CsBeP in P6_3/mmc was studied in ML-r2SCAN meta-GGA, where its B0 equals 42.1 GPa.
Within ML-r2SCAN0, HfZrW4O16 in Pc is found to have an ε_inf of 3.84.
the Ir(001)–B-type pentoxide-type Nb2O5(100) interface was studied in ML-r2SCAN+rVV10 with HSE06 band edges, where its barrier height ΦBn equals 0.94 eV.
I41md NbAs(001) on P-3m1 AgScSe2(10-10) was studied in ML-r2SCAN+rVV10 (remark: this method failed a lab check), where its W_sep equals 2.40 J m⁻².
Within ML-r2SCAN meta-GGA, an Ag3Re/ZrO2 stack (remark: a learned potential made the glass) is found to have an unrelaxed interfacial separation energy per unit area of 0.59 J m⁻².
Within ML-r2SCAN meta-GGA, a crystalline NbTa/HfO2 stack (remark: a learned potential made the glass) is found to have an unrelaxed interfacial separation energy per unit area of 3.16 J m⁻².
The (110) surface of Sr2As7Cl in P213 was studied in ML-r2SCAN meta-GGA, where its IP equals 4.74 eV.
A Li_Mg center in SrMg2S3 in P-3m1 (optimal growth conditions for forming the defect) was studied in ML-r2SCAN with HSE06 band edges (remark: further charges may be stable), where its formation energy for EF in the middle of the band gap equals -0.40 eV.
the pyrite-type RuTe2(110)/orthorhombic Cs2S3(010) interface, lattice match 2 was studied in ML-r2SCAN+rVV10 with HSE06 band edges, where its barrier height for holes going from RuTe2 to Cs2S3 equals 0.04 eV.
bilayer CrTeI was studied in ML-r2SCAN+rVV10 (remark: this method failed a lab check), where its work of separation W_sep equals 0.251 J m⁻².
the Cu(111)–CrB-type YSi(111) interface was studied in ML-r2SCAN+rVV10 (remark: this method failed a lab check), where its W_sep equals 2.54 J m⁻².
Within ML-r2SCAN meta-GGA, langasite-type BTGS is found to have a ΔEf of -2.92 eV atom⁻¹.
amorphous Si26.5Y9.3O58.4N5.8 was studied in ML-r2SCAN meta-GGA (remark: a learned potential made the glass), where its formation energy per atom equals -2.94 eV atom⁻¹.
the Sr4Mg2Ge7Pt6 (104) surface in P4/mmm was studied in ML-r2SCAN meta-GGA, where its work function Φ equals 3.65 eV.
Within ML-r2SCAN with hybrid band edges, the 1L-MoS2–Ta2Si2O9 interface (remark: a learned potential made the glass; this method failed a lab check) is found to have a barrier height for electrons going from MoS2 to Ta2Si2O9 of 1.48 eV.
Within ML-r2SCAN meta-GGA, the Y5Si3C (10-12) surface in P6_3/mcm is found to have a surface energy per unit area of 1.13 J m⁻².